Estimates for ideal, clean interfaces

formula & method & remark & result \\
\hline
4H SiC(0001)B on Cmcm KCuO2(110) & ML-estimated r²SCAN+rVV10 & - & work of separation per unit area 1.7 J/m^2 \\
monoclinic TaSe3(10-1) grown on cubic MgAu(111) & ML-estimated r²SCAN+rVV10 & - & work of separation per unit area 0.9 J/m^2 \\
hexagonal AlTi4N3(0001) grown on cubic Ir(111) & ML-estimated r²SCAN+rVV10 & - & work of separation per unit area 6.4 J/m^2 \\
orthorhombic IrSi(011) grown on cubic Pd(111) & ML-estimated r²SCAN+rVV10 & - & work of separation per unit area 3.7 J/m^2 \\
P4/mmm TiAl(101) on Pm-3m Sr3SnO(100) & ML-estimated r²SCAN+rVV10 & - & work of separation per unit area 1.7 J/m^2 \\
cubic Cu(110) grown on orthorhombic FeSe2(010) & ML-estimated r²SCAN+rVV10 & this method failed a lab check: work of separation & work of separation per unit area 1.7 J/m^2 \\
B-ended aluminium diboride-type YB2(0001) covered by Sn(100) & ML-estimated r²SCAN+rVV10 & this method has passed no lab check, and failed one on pairs that react & interface separation energy 2.5 J/m^2 \\
cubic NbIr3(100) grown on cubic ZrO2(110) & ML-estimated r²SCAN+rVV10 & this method failed a lab check: work of separation & work of separation per unit area 2.4 J/m^2 \\
Cmcm KCuO2(010) on Fm-3m NaBr(100) & ML-estimated r²SCAN+rVV10 & - & work of separation per unit area 0.2 J/m^2 \\
monoclinic LuNbO4(22-1) grown on rhombohedral Sb2Te3(0001) & ML-estimated r²SCAN+rVV10 & - & work of separation per unit area 0.4 J/m^2 \\
orthorhombic Ni3B(010) grown on cubic LaPd3(111) & ML-estimated r²SCAN+rVV10 & - & work of separation per unit area 3.4 J/m^2 \\
hexagonal Sr(10-10) grown on rhombohedral Y2C(0001) & ML-estimated r²SCAN+rVV10 & - & work of separation per unit area 1.1 J/m^2 \\
tetragonal TiAl(101) grown on hexagonal MoN(10-11) & ML-estimated r²SCAN+rVV10 & - & work of separation per unit area 3.9 J/m^2 \\
hexagonal YbSi2(11-20) grown on cubic BeTe(111)B & ML-estimated r²SCAN+rVV10 & this method failed a lab check: work of separation & work of separation per unit area 1.3 J/m^2 \\
P-3m1 ZrTe2(0001) on Pnnm Pd2B(010) & ML-estimated r²SCAN+rVV10 & - & work of separation per unit area 1.1 J/m^2 \\
hexagonal TiB2(10-12) grown on trigonal Ta2C(10-10) & ML-estimated r²SCAN+rVV10 & - & work of separation per unit area 5.3 J/m^2 \\
cubic Co2MnGa(110) grown on tetragonal MoO2(100) & ML-estimated r²SCAN+rVV10 & - & work of separation per unit area 1.9 J/m^2 \\
cubic TbMg(100) grown on tetragonal InBi(001) & ML-estimated r²SCAN+rVV10 & - & work of separation per unit area 2 J/m^2 \\
P21/c Pt5Se4(001) on P6/mmm TaB2(0001) & ML-estimated r²SCAN+rVV10 & - & work of separation per unit area 2.9 J/m^2 \\
tetragonal Ta2Se(001) grown on cubic V3Sn(100) & ML-estimated r²SCAN+rVV10 & - & work of separation per unit area 1.7 J/m^2 \\
hexagonal NbN(10-10) grown on tetragonal TiAl(101) & ML-estimated r²SCAN+rVV10 & - & work of separation per unit area 3.2 J/m^2 \\
orthorhombic Co2Si(100) grown on orthorhombic Nb3B4(001) & ML-estimated r²SCAN+rVV10 & - & work of separation per unit area 5.9 J/m^2 \\
cubic Na(100) grown on cubic FeNi3(111) & ML-estimated r²SCAN+rVV10 & - & work of separation per unit area 1.5 J/m^2 \\
hexagonal Nb3S4(10-10) grown on hexagonal BaNiO3(11-20) & ML-estimated r²SCAN+rVV10 & this method failed a lab check: work of separation & work of separation per unit area 1.3 J/m^2 \\
orthorhombic ScGe(010) grown on orthorhombic Sr2Ta2O7(010) & ML-estimated r²SCAN+rVV10 & this method failed a lab check: work of separation & work of separation per unit area 1.5 J/m^2 \\
trigonal BaSb2O6(10-11) grown on rhombohedral NaErS2(10-11) & ML-estimated r²SCAN+rVV10 & - & work of separation per unit area 0.9 J/m^2 \\
P63/mmc TiSe(10-10) on Im-3m V(100) & ML-estimated r²SCAN+rVV10 & - & work of separation per unit area 2.9 J/m^2 \\
R-3m KTbS2(0001) on F-43m ZnSe(110) & ML-estimated r²SCAN+rVV10 & - & work of separation per unit area 0.2 J/m^2 \\
TiSi2(010) [Cmcm] grown on orthorhombic BaI2(100) & ML-estimated r²SCAN+rVV10 & this method failed a lab check: work of separation & work of separation per unit area 0.6 J/m^2 \\
P21/c MoO2(010) on R-3 ZnSnF6(11-20) & ML-estimated r²SCAN+rVV10 & this method failed a lab check: work of separation & work of separation per unit area 1.1 J/m^2 \\
cubic NbRh3(100) grown on tetragonal AlGaAs2(100) [zincblende (110)] & ML-estimated r²SCAN+rVV10 & this method failed a lab check: work of separation & work of separation per unit area 3.2 J/m^2 \\
Fm-3m Pb(100) on P21/c Pd7Se2(10-1) & ML-estimated r²SCAN+rVV10 & - & work of separation per unit area 2 J/m^2 \\